Estimates for ideal, clean interfaces

Formula  Method  Remark  Interfacial work of separation [J/m²]
Ti(101̄1)/K₂PtS₂(011) interface  surrogate r2SCAN+rVV10  this method failed a lab check: work of separation  1.36
NaCl(100)/PtF₄(100) interface  surrogate r2SCAN+rVV10  -  0.92